{"formula": "Nb3Sb on SiGe(001)", "xc": "ML-r²SCAN with HSE06 band edges", "remark": "this method failed a lab check", "electron barrier [eV]": 0.6}
{"formula": "YGa6 on ZnS(110)", "xc": "ML-r²SCAN with HSE06 band edges", "remark": "this method failed a lab check", "electron barrier [eV]": 1.1}
{"formula": "Zr2Ga on CdTe(110)", "xc": "ML-r²SCAN with HSE06 band edges", "remark": "this method failed a lab check", "electron barrier [eV]": -0.1}
{"formula": "PdGa on ZnO(000-1)", "xc": "ML-r²SCAN with HSE06 band edges", "remark": "this method failed a lab check", "electron barrier [eV]": 0.2}
{"formula": "ErBi on F-terminated diamond(110)", "xc": "ML-r²SCAN with HSE06 band edges", "remark": "this method failed a lab check; 4f levels left out", "electron barrier [eV]": 0.7}
{"formula": "Zr3Ir on Si(111), with segregated Al", "xc": "ML-r²SCAN with HSE06 band edges", "remark": "this method failed a lab check", "electron barrier [eV]": 0.4}
{"formula": "Pt3Si on AlGaAs2(001)", "xc": "ML-r²SCAN with HSE06 band edges", "remark": "this method failed a lab check", "electron barrier [eV]": 1.0}
{"formula": "TiRh3 on AlP(110)", "xc": "ML-r²SCAN with HSE06 band edges", "remark": "this method failed a lab check", "electron barrier [eV]": 0.8}
{"formula": "Nb3Au2 on α-Ga2O3(0001)", "xc": "ML-r²SCAN with HSE06 band edges", "remark": "this method failed a lab check", "electron barrier [eV]": 0.4}
{"formula": "Ta3Au on InP(110)", "xc": "ML-r²SCAN with HSE06 band edges", "remark": "this method failed a lab check", "electron barrier [eV]": 0.3}
{"formula": "Hf4CuSi4 on c-BN(001)", "xc": "ML-r²SCAN with HSE06 band edges", "remark": "this method failed a lab check", "electron barrier [eV]": 3.1}
{"formula": "Pd5B2 on ZnS(001)", "xc": "ML-r²SCAN with HSE06 band edges", "remark": "this method failed a lab check", "electron barrier [eV]": 1.5}
{"formula": "YB12 on Ga2AsSb(001)", "xc": "ML-r²SCAN with HSE06 band edges", "remark": "this method failed a lab check", "electron barrier [eV]": 0.1}
{"formula": "Ni3B on AlN(10-10)", "xc": "ML-r²SCAN with HSE06 band edges", "remark": "this method failed a lab check", "electron barrier [eV]": 2.8}
{"formula": "LaPd5 on BAs(001)", "xc": "ML-r²SCAN with HSE06 band edges", "remark": "this method failed a lab check", "electron barrier [eV]": 1.4}
{"formula": "AuGa on Si(110)", "xc": "ML-r²SCAN with HSE06 band edges", "remark": "this method failed a lab check", "electron barrier [eV]": 0.7}
{"formula": "Yb3Si5 on 6H-SiC(000-1)", "xc": "ML-r²SCAN with HSE06 band edges", "remark": "this method failed a lab check", "electron barrier [eV]": 1.9}
{"formula": "ZrNi on Si(110), with interfacial H", "xc": "ML-r²SCAN with HSE06 band edges", "remark": "this method failed a lab check", "electron barrier [eV]": 0.4}
{"formula": "CuAl2 on Si(001), with interfacial Sb", "xc": "ML-r²SCAN with HSE06 band edges", "remark": "this method failed a lab check", "electron barrier [eV]": 0.3}
{"formula": "TiPt8 on CdZnTe2(001)", "xc": "ML-r²SCAN with HSE06 band edges", "remark": "this method failed a lab check", "electron barrier [eV]": 0.8}
{"formula": "Ru2B3 on Si(110)", "xc": "ML-r²SCAN with HSE06 band edges", "remark": "this method failed a lab check", "electron barrier [eV]": 0.5}
{"formula": "Ta2Ni on H-terminated diamond(001)", "xc": "ML-r²SCAN with HSE06 band edges", "remark": "this method failed a lab check", "electron barrier [eV]": 4.5}
{"formula": "LuB2 on H-terminated diamond(001)", "xc": "ML-r²SCAN with HSE06 band edges", "remark": "this method failed a lab check", "electron barrier [eV]": 4.6}
{"formula": "TaSi2 on GaN(10-10)", "xc": "ML-r²SCAN with HSE06 band edges", "remark": "this method failed a lab check", "electron barrier [eV]": 0.6}
{"formula": "Ti2In5 on GaN(000-1)", "xc": "ML-r²SCAN with HSE06 band edges", "remark": "this method failed a lab check", "electron barrier [eV]": 0.9}
{"formula": "Zr2Ni on diamond(111)", "xc": "ML-r²SCAN with HSE06 band edges", "remark": "this method failed a lab check", "electron barrier [eV]": 4.1}
{"formula": "ZrMo2 on InP(110)", "xc": "ML-r²SCAN with HSE06 band edges", "remark": "this method failed a lab check", "electron barrier [eV]": 0.3}
{"formula": "Mg2Au on SiGe(110)", "xc": "ML-r²SCAN with HSE06 band edges", "remark": "this method failed a lab check", "electron barrier [eV]": 0.8}
{"formula": "Hf2Ga on AlN(0001)", "xc": "ML-r²SCAN with HSE06 band edges", "remark": "this method failed a lab check", "electron barrier [eV]": 2.5}
{"formula": "Sc5Si3 on GaN(10-10)", "xc": "ML-r²SCAN with HSE06 band edges", "remark": "this method failed a lab check", "electron barrier [eV]": 0.7}
{"formula": "Pd2B on InAlP2(001)", "xc": "ML-r²SCAN with HSE06 band edges", "remark": "this method failed a lab check", "electron barrier [eV]": 1.2}
{"formula": "TiRh3 on GaAs(001)", "xc": "ML-r²SCAN with HSE06 band edges", "remark": "this method failed a lab check", "electron barrier [eV]": 0.6}